Machine-learning estimates, not calculations

Crystal, Method, Remark, Work of separation (WoS) [J m⁻²]
L12 CuAu3(100)/rhombohedral MoS2(0001) interface, ML-estimated r²SCAN+rVV10, this method failed a lab check: work of separation, 0.99